crystal, symmetry, theory, result
Tb5O4F7, Aem2, ML-r2SCAN, r2SCAN high-frequency relative permittivity 3.2
BaCrS4, I41/amd, ML-HSE06, high-frequency dielectric constant 5.3
trigonal Ce3O16P4, "P3221, No. 154", ML-r2SCAN, high-frequency dielectric constant 3.9
Tm2CuB4O10, P21/c, ML-r²SCAN and HSE06, high-frequency dielectric constant 3.4
rhombohedral GaO4ScZn, "R3m, No. 160", ML-HSE06, high-frequency dielectric constant 3.7
orthorhombic BiLaO3, "Imma, No. 74", ML-HSE06, high-frequency dielectric constant 4.9
Ba3MgO4, Cmmm, ML-r2SCAN, high-frequency dielectric constant 4.0
trigonal Ba3Hf3MgO12Sn, "P-31c, No. 163", ML-r2SCAN, high-frequency dielectric constant 4.0
orthorhombic Bi6Cr10O27Ti, "Pnma, No. 62", "ML-HSE06, on the structure from r²SCAN+U", high-frequency dielectric constant 6.0
triclinic CaH2O6Se2, "P-1, No. 2", ML-HSE06, high-frequency dielectric constant 2.8
monoclinic NNdO5Ta2, "Pc, No. 7", "ML-HSE06, on the structure from HSEsol", ε∞ (HSE06) 5.2
Na2TlNpCl6, I422, ML-r2SCAN, r2SCAN high-frequency relative permittivity 3.1
rhombohedral AsB7P6, "R3m, No. 160", ML-HSEsol, high-frequency dielectric constant 8
tetragonal Mn3O8Rb2, "P4bm, No. 100", ML-r²SCAN+U and HSE06, high-frequency dielectric constant 3.8
ullmannite-type BiIrTe, -, ML-HSE06, high-frequency dielectric constant 21
GdCl3, P63/m, ML-HSE06, high-frequency dielectric constant 3.6
trigonal Br6KNaU, "P-31c, No. 163", "ML-HSE06, on the structure from r²SCAN+U+rVV10", ε∞ (HSE06) 2.9
orthorhombic MgMoO6Ti, "Pbcn, No. 60", ML-r²SCANh, high-frequency dielectric constant 4.8
monoclinic O6Si2SrTe, "C2/c, No. 15", ML-r2SCAN, high-frequency dielectric constant 3.3
triclinic Mg4O11P6Se11V2, "P1, No. 1", ML-HSE06, high-frequency dielectric constant 4.1
cubic GeO3Si, "Pm-3m, No. 221", ML-r²SCAN0, high-frequency dielectric constant 4.1
CsAgCuVTe4, Pna21, ML-r2SCAN, r2SCAN high-frequency relative permittivity 9
Ca3MgCdO5, P1, ML-HSE06, high-frequency dielectric constant 3.6
GaHgFe(InO4)2(O2), P-1, ML-r²SCAN+U and HSE06, high-frequency dielectric constant 4.8